Output of a DFT surrogate for known or invented materials

Compound  Space group  Functional  Predicted band gap [eV]
Ta2W17Ir  P4/nmm  ML-r2SCAN meta-GGA  0.00
TaRh6Tl5  Cmmm  ML-r2SCAN meta-GGA  0.00
Ti3Co2GeC3  P-43n  ML-r2SCAN meta-GGA  0.00
MgNi2Sc2  P4/nmm  ML-r2SCAN meta-GGA  0.00